# Surrogate-model predictions for possibly hypothetical materials (not simulated directly)

NiPt4Ag in #123 was studied in ML-DFT-r2SCAN, where its real permittivity ε′ at 633 nm equals -16.
AuGaGe in #129 was studied in ML-DFT-r2SCAN, where its real permittivity ε′ at 633 nm equals -14.
Within ML-DFT-r2SCAN, Ag3Zn4Hf in #123 is found to have a real permittivity ε′ at 633 nm of -12.
V5Co6Ni in #71 was studied in ML-DFT-r2SCAN, where its real permittivity ε′ at 633 nm equals 7.